Machine-learning estimates, not calculations

With ML-predicted r2SCAN+rVV10, we obtain for P42/mnm CoGa3(111) on Pm-3m PdCu3(111) a work of separation of 2.7 J/m².